Surrogate-model predictions

estimated DFT-HSE06 run on m-HfO₂, Ag_{Hf}–Nᵢ center (remark: shallow levels aren't counted) finished: (4−/6−) defect level above the top of the valence band = 4.21 eV